Surrogate-model predictions for materials that may not exist

Crystal, Symmetry, System, Functional, Remark, Result
La₂Pt₆P, Fm3̄m, -, ML-r²SCAN, -, estimated band gap 0.00 eV
Ti₂WAl, P4/mmm, "interstitial W diffusion, path: the easiest", ML-r2SCAN on a learned potential's paths, -, migration barrier 0.60 eV
Hf(101̄0)–monolayer MoSe₂ interface, -, -, ML-r2SCAN+rVV10 with HSE06 band edges, this method failed a lab check, n-type Schottky barrier 0.87 eV
TiV₂S₄, C2/m, -, ML-r²SCAN, -, plasma energy ħω_p 0.68 eV